Formula  Theory  Remark  Work of separation [J/m²]
V$_{8}$N(100)/rhombohedral GeTe(11$\bar{2}$0) interface  ML-r2SCAN+rVV10  this method failed a lab check  3.1
Pm-3m KTaO3(100) on R-3m Bi2Te2Se(0001)  ML-r2SCAN+rVV10  this method failed a lab check  0.2
ZrMo$_{2}$(110)/CuAu(001) interface  ML-r2SCAN+rVV10  this method failed a lab check  4.3
Co$_{2}$FeGa(100)/tetragonal ZrO$_{2}$(001) interface  ML-r2SCAN+rVV10  this method failed a lab check  1.9
Cu$_{2}$SnTe$_{3}$(121)/CdTe(111)B interface  ML-r2SCAN+rVV10  this method failed a lab check  0.7
HfSiO$_{4}$(101)/GaP(110) interface  ML-r2SCAN+rVV10  this method failed a lab check  0.7
ZrC(100)/LaTe(100) interface  ML-r2SCAN+rVV10  this method failed a lab check  1.3
P21/c HfO2(11-1) on F-43m AlSb(110)  ML-r2SCAN+rVV10  this method failed a lab check  0.8
Ta$_{2}$O$_{5}$(110)/TiSb$_{2}$(110) interface  ML-r2SCAN+rVV10  this method failed a lab check  1.2
SrCl$_{2}$(111)/BaGeO$_{3}$(001) interface  ML-r2SCAN+rVV10  this method failed a lab check  0.4
NaF(100)/CuGaS$_{2}$(110) interface  ML-r2SCAN+rVV10  this method failed a lab check  0.3
Ca$_{3}$BiN(110)/NbP(001) interface, lattice match 4  ML-r2SCAN+rVV10  this method failed a lab check  1.8